{"formula": "AcPd₂In", "sg": "Fm-3m", "xc": "ML-DFT (r2SCAN)", "phonon cutoff frequency [cm⁻¹]": 140}
{"formula": "Ga2Al3SI9", "sg": "P1", "xc": "ML-r²SCAN+rVV10", "phonon cutoff frequency [cm⁻¹]": 440}
{"formula": "La7Th3Si4As7", "sg": "Cmcm", "xc": "ML-DFT (r2SCAN)", "phonon cutoff frequency [cm⁻¹]": 313}
{"formula": "Ag₄CdSi₂S₇", "sg": "Cc", "xc": "ML-DFT (r2SCAN)", "phonon cutoff frequency [cm⁻¹]": 573}
{"formula": "SrMn3(As2O7)2", "sg": "P21/c", "xc": "ML-r²SCAN+U", "phonon cutoff frequency [cm⁻¹]": 930}
{"formula": "NdSF", "sg": "P4/nmm", "xc": "ML-DFT (r2SCAN)", "phonon cutoff frequency [cm⁻¹]": 408}
{"formula": "LaBiO₄", "sg": "P2/c", "xc": "ML-DFT (r2SCAN)", "phonon cutoff frequency [cm⁻¹]": 636}
{"formula": "FrY₂Cu₃S₅", "sg": "Ima2", "xc": "ML-DFT (r2SCAN)", "phonon cutoff frequency [cm⁻¹]": 355}
{"formula": "RaAc₄Np₂SiO₁₅", "sg": "P-4", "xc": "ML-DFT (r2SCAN)", "phonon cutoff frequency [cm⁻¹]": 876}
{"formula": "MgLaAlTe3Se", "sg": "P1", "xc": "ML-r²SCAN+rVV10", "phonon cutoff frequency [cm⁻¹]": 374}
{"formula": "MnNi", "sg": "P4/mmm", "xc": "ML-DFT (r2SCAN)", "phonon cutoff frequency [cm⁻¹]": 296}
{"formula": "KScCr₂O₈", "sg": "Pmma", "xc": "ML-DFT (r2SCAN)", "phonon cutoff frequency [cm⁻¹]": 1067}
{"formula": "LiCaP", "sg": "Pnma", "xc": "ML-DFT (r2SCAN)", "phonon cutoff frequency [cm⁻¹]": 437}
{"formula": "SrZnTe₂O₇", "sg": "Ama2", "xc": "ML-DFT (r2SCAN)", "phonon cutoff frequency [cm⁻¹]": 789}
{"formula": "WPtS₄", "sg": "C2", "xc": "ML-r²SCAN+rVV10", "phonon cutoff frequency [cm⁻¹]": 451}
{"formula": "RhNiP₂", "sg": "Pnma", "xc": "ML-DFT (r2SCAN)", "phonon cutoff frequency [cm⁻¹]": 417}
{"formula": "MnP2", "sg": "C2/c", "xc": "ML-DFT (r2SCAN)", "phonon cutoff frequency [cm⁻¹]": 483}
{"formula": "Sr₂Mn(OH)₆", "sg": "P2₁/c", "xc": "ML-r²SCAN+U", "phonon cutoff frequency [cm⁻¹]": 3768}
{"formula": "Ta₂Ag₂InSb", "sg": "I-42d", "xc": "ML-DFT (r2SCAN)", "phonon cutoff frequency [cm⁻¹]": 209}
{"formula": "Li6MoN4", "sg": "P42/nmc", "xc": "ML-DFT (r2SCAN)", "phonon cutoff frequency [cm⁻¹]": 881}
{"formula": "Ba2Ca3La5As5O25", "sg": "P-1", "xc": "ML-DFT (r2SCAN)", "phonon cutoff frequency [cm⁻¹]": 863}
{"formula": "ZnAsN", "sg": "P3m1", "xc": "ML-r²SCAN+rVV10", "phonon cutoff frequency [cm⁻¹]": 1144}
{"formula": "lithium monosilicide", "sg": "C2/c", "xc": "ML-DFT (r2SCAN)", "phonon cutoff frequency [cm⁻¹]": 478}
{"formula": "Nd3Sb2O7", "sg": "Cmc21", "xc": "ML-r²SCAN+U", "phonon cutoff frequency [cm⁻¹]": 662}